Within ML-r2SCAN+rVV10, amorphous TiO2-SiO2-Sc2O3 (30.6 mol% SiO2 and 9.3 mol% Sc2O3, balance TiO2) (remark: a learned potential made the glass) is found to have a formation energy of -3.27 eV/atom.

amorphous Te87Ge9S4 was studied in ML-r2SCAN+rVV10 (remark: a learned potential made the glass), where its formation energy equals 0.10 eV/atom.

amorphous Hf50Mo37Ti13 oxide was studied in ML-r2SCAN+rVV10 (remark: a learned potential made the glass), where its formation energy equals -3.08 eV/atom.

Within ML-r2SCAN+rVV10, amorphous Sb23Ge20Se57 (remark: a learned potential made the glass) is found to have a formation energy of -0.16 eV/atom.